Ag migration by the vacancy mechanism in Ga2Ag (Pbcn) (path: the easiest) was studied in ML-r2SCAN on a learned potential's paths, where its diffusion energy barrier equals 0.53 eV.
Migration of the nitrogen vacancy in cubic aluminum nitride (F-43m) (ion charge: -3, path: the easiest) was studied in ML-r2SCAN on a learned potential's paths, where its diffusion energy barrier equals 3.19 eV.
Eu migration by the vacancy mechanism in Eu4OCl6 (P63mc) (charge: 2, path: the easiest) was studied in ML-r2SCAN+rVV10 on a learned potential's paths, where its diffusion energy barrier equals 1.75 eV.
Within ML-r2SCAN+rVV10 on a learned potential's paths, S_i diffusion in ordered Mg0.75Zn0.25S (P3m1) (path: the easiest) is found to have a diffusion energy barrier of 0.61 eV.
Migration of the palladium vacancy in Al3PdY2 (P63/mmc) (path: the easiest) was studied in ML-r2SCAN on a learned potential's paths, where its diffusion energy barrier equals 2.12 eV.
Within ML-r2SCAN on a learned potential's paths, migration of the sulfur vacancy in SZr2 (P63/mmc) (path: the easiest) is found to have a diffusion energy barrier of 2.78 eV.
Migration of the oxygen vacancy in zinc germanate (Fd-3m) (ion charge: -2, path: the easiest) was studied in ML-r2SCAN on a learned potential's paths, where its diffusion energy barrier equals 1.04 eV.
Within ML-r2SCAN on a learned potential's paths, Ge_i diffusion in hafnium germanate (I-4) (ion charge: 1, path: the easiest) is found to have a diffusion energy barrier of 1.07 eV.
Ni migration by the interstitial mechanism in Ta4Cu2Ni9Au3 (Pnnn) (path: the easiest) was studied in ML-r2SCAN on a learned potential's paths, where its diffusion energy barrier equals 0.59 eV.
Within ML-r2SCAN+U on a learned potential's paths, migration of the germanium vacancy in GeO7Sr3Ti (I4mm) (ion charge: 2, path: the easiest) is found to have a diffusion energy barrier of 2.62 eV.
Within ML-HSE06 on a learned potential's paths, In_i diffusion in GeIn2P4Zn (I-42m) (ion charge: 2, path: the easiest) is found to have a diffusion energy barrier of 0.81 eV.
Within ML-r2SCAN on a learned potential's paths, migration of the arsenic vacancy in AsCSc4 (C2/c) (path: the easiest) is found to have a diffusion energy barrier of 2.19 eV.
Within ML-HSE06 on a learned potential's paths, Zn migration by the vacancy mechanism in ZnSc2O4 (Fd-3m) (charge: 2, path: the easiest) is found to have a diffusion energy barrier of 0.88 eV.
Within ML-HSE06 on a learned potential's paths, S_i diffusion in Bi3S6Sb (C2/m) (path: the easiest) is found to have a diffusion energy barrier of 0.69 eV.
Pb_i diffusion in Nb2O10Pb2Te (Pbca) (ion charge: 2, path: the easiest) was studied in ML-HSE06 on a learned potential's paths, where its diffusion energy barrier equals 0.65 eV.
Within ML-r2SCAN on a learned potential's paths, Pb_i diffusion in As2LuPb4 (P42/mnm) (path: the easiest) is found to have a diffusion energy barrier of 0.19 eV.
Ra_i diffusion in NiO3Ra2 (Immm) (ion charge: 2, path: the easiest) was studied in ML-r2SCAN on a learned potential's paths, where its diffusion energy barrier equals 0.93 eV.
Migration of the oxygen vacancy in mercuric oxide (Fm-3m) (ion charge: -2, path: the easiest) was studied in ML-r2SCAN on a learned potential's paths, where its diffusion energy barrier equals 0.83 eV.
Within ML-r2SCAN on a learned potential's paths, N migration by the interstitial mechanism in Ba3BiN (Pm-3m) (path: the easiest) is found to have a diffusion energy barrier of 0.81 eV.
Within ML-HSE06 on a learned potential's paths, Li_i diffusion in CdLi2O2Po2Si (P21/c) (ion charge: 1, path: the easiest) is found to have a diffusion energy barrier of 0.25 eV.
Within ML-r2SCAN+rVV10 on a learned potential's paths, migration of the sulfur vacancy in GaS2 (P63/mmc) (ion charge: -2, path: the easiest) is found to have a diffusion energy barrier of 0.87 eV.
Within ML-r2SCAN on a learned potential's paths, Ba_i diffusion in barium selenide (F-43m) (ion charge: 2, path: the easiest) is found to have a diffusion energy barrier of 0.55 eV.
Within ML-HSE06 on a learned potential's paths, migration of the oxygen vacancy in Br3K5O2 (P4/mmm) (ion charge: -2, path: the easiest) is found to have a diffusion energy barrier of 0.99 eV.
Within ML-r2SCAN+rVV10 on a learned potential's paths, Al_i diffusion in ordered Al0.125Ga0.875Sb (F-43m) (ion charge: 3, path: the easiest) is found to have a diffusion energy barrier of 0.73 eV.